Ni2Zn4Mg15Ge3O27 [R-3] by ML-r2SCAN meta-GGA → electronic polarizability volume 45.5 Å³ per formula unit
Li3SbPd6S12 [Pmmn] by ML-HSE06 hybrid DFT → electronic polarizability volume 63.0 Å³ per formula unit
Sr16Ti12Ge3PdO48 [C2/m] by ML-r²SCAN+U and HSE06 → electronic polarizability volume 71 Å³ per formula unit
In3Lu2La3Te3Se7 [P-1] by ML-HSE06 hybrid DFT → electronic polarizability volume 78 Å³ per formula unit
Sr6GaBi7Mo2O24 [P1] by ML-HSE06 hybrid DFT → electronic polarizability volume 61.4 Å³ per formula unit
MgBAlSe4 [I-4] by ML-HSE06 hybrid DFT → electronic polarizability volume 21.7 Å³ per formula unit
ReOS [F-43m] by ML-r2SCAN meta-GGA → electronic polarizability volume 6.8 Å³ per formula unit
caesium arsenide [R-3m] by ML-HSE06 hybrid DFT → electronic polarizability volume 28.5 Å³ per formula unit
Ca2AsBr [R-3m] by ML-r²SCAN and r²SCAN+rVV10 → electronic polarizability volume 16.1 Å³ per formula unit
Sn2ZnS5 [I-4] by ML-r2SCAN meta-GGA → electronic polarizability volume 30.1 Å³ per formula unit
Hf3AgO2N4H3 [P-1] by ML-HSE06 hybrid DFT → electronic polarizability volume 18.9 Å³ per formula unit
HgHo2O4 [C2/m] by ML-r2SCAN meta-GGA → electronic polarizability volume 13.2 Å³ per formula unit